Estimates, from a fitted model

Columns: ML-estimated melting point [K]; ML-estimated formation enthalpy per atom [eV/atom]; ML-estimated shear modulus [GPa]
Ca2 O11 P3 Rh1: 1399 -2.6 37
Br18I2K11La3: 888 -2.1 7.1
HfC₀.₅₇₄Ge₀.₂₄₆: 2900 -1.0 120
NdFe4N12: 1187 0.03 59
Br19 K9 Li1 Pr3: 855 -2.1 7.5
BCl2 (P21/m): 308 -0.9 4.8
Os1 Ti3: 2003 -0.39 66
Ca7 O15 Sn4: 2258 -2.8 71
AlTm2: 1371 -0.38 34
Al2 Li1: 955 -0.11 28
europium tribromide (R3̄, no. 148): 875 -2.0 10
Nb3 O4: 2106 -2.5 110
O5 Se1 Zr1: 1341 -2.1 37
Cu1 Fe1 Zr2: 1293 -0.19 43
Zr₀.₇₆Ti₁.₂₄O₄: 2178 -3.4 90
K1 Na1 O1: 1044 -1.4 20
Co2 S7 Sn2: 1095 -0.49 32
Rh1 Sn13: 624 -0.15 23
Ca1 La3: 1080 -0.04 13
Ag1 Sb1: 691 0.02 15
iodine(I) fluoride: 352 -0.9 7.2
Br6 Cd1 Cs1 Yb1: 885 -1.8 6.9
Ho2CdBr8: 860 -1.9 8
ZrSe: 2230 -1.5 66
Cd1 Cs4 F16 Hf2 Ni1: 1137 -3.3 21
I6 Sb1 Tl3: 609 -0.50 7.5
Cl1 Ga1 Se1: 836 -1.1 12
Ba1 Ir1: 1484 -0.22 17
Co1 Sc3 Se6: 1517 -1.5 30
C4 K2 Mg1 N4: 466 -0.31 4.5
I2Pt2Se: 999 -0.24 15
Lu2 O5 Ti1: 2396 -3.7 70